Estimates, from a fitted model

# ML-estimated mean atomic volume [Å³/atom]; ML-estimated Debye temperature [K]; ML-estimated shear modulus [GPa]; ML-estimated modulus of elasticity [GPa]
GeSi5H11C3 is 13.38, 340, 10, 25
Ca4GaCN5 is 14.62, 430, 38, 100
V2H16Au3N2S8 is 13.15, 210, 10, 26
manganese beryllium carbide (Mn3BeC5) is 8.88, 660, 90, 220
Dy2SiSeO4 (Pbcm, orthorhombic) is 14.23, 380, 60, 150
K4CdRe3S7Cl13 is 26.2, 160, 8, 21
NaMgH5C2As2O6 (P21/c, monoclinic) is 11.79, 340, 17, 42
VCNCl4O (P63/m, hexagonal) is 21.9, 180, 5.9, 15
zinc tin sulfide (Zn2SnS4) is 22.3, 280, 23, 59
Li0.09Ag0.66Sr0.25Nb0.4Ti0.6O3 (Pm-3m, cubic) is 11.91, 450, 72, 180
CaFeBO4 is 11.04, 540, 50, 130
RbNa2La6BrO10 (Pnma, orthorhombic) is 17.98, 330, 37, 90
CsK2As3H6O12 is 14.01, 270, 13, 33
NbS12Zr4 is 21.7, 280, 24, 59
SrIn2Ge7Pd3 is 19.55, 250, 32, 90
KNaCu2.96Zn0.04S3O13 is 12.54, 390, 26, 67
Pr6Cu2WO13 is 14.43, 360, 53, 140
Er2TeO6 is 12.83, 420, 68, 180
cesium yttrium silver sulfide (CsY2Ag3S5) is 23.7, 240, 25, 64
cesium thulium selenide (CsTmSe2) is 31.3, 200, 24, 59
Sr2K2C3O9 is 14.37, 350, 22, 54
calcium iron thallium oxide (Ca3FeTlO6) is 12.86, 430, 61, 150
Y2Cd2Si4CH2O16 (Pnma, orthorhombic) is 11.62, 460, 42, 110
potassium iron vanadium oxide (K3FeV2O8) is 15.19, 370, 25, 63